Estimates, from a fitted model

# ML-estimated formation enthalpy [eV/atom]; ML-estimated Debye temperature [K]; ML-estimated maximum zone-centre phonon frequency [meV]
TiN2: -1.07, 904, 108
Li15Pb4: -0.38, 252, 46.5
Na3BiS3: -0.98, 229, 37.3
Li2O3 (space group #43): -1.23, 596, 113
Ga7Rh3: -0.53, 358, 33.9
BaMn3In6WO16: -2.11, 399, 91.5
RbAlH2SiO5: -2.51, 442, 301
EuNiSn: -0.56, 207, 23.6
ZnPtSe3: -0.50, 220, 29.4
InBiCl6: -1.14, 155, 39.5
KGa2I7: -0.82, 106, 29.8
Rb8TeS3: -1.24, 149, 18.5
ZnMgO4: -1.61, 617, 108
B2H: -0.02, 769, 328
Sr2PBrO4: -3.12, 349, 134
Ti0.8Ge0.2H1.5: -0.48, 574, 169
HI2Li: -0.73, 124, 182
YGe2: -0.66, 282, 29.7
Sr2IF3: -3.66, 247, 41.6
Tm5In3O12: -3.19, 396, 79.9
Mg2N3: -0.37, 615, 183
Rb3AsO4 (space group #218): -1.95, 228, 101
CrCo2Te4: -0.27, 226, 32.8
Gd4Sn3: -0.83, 214, 21.5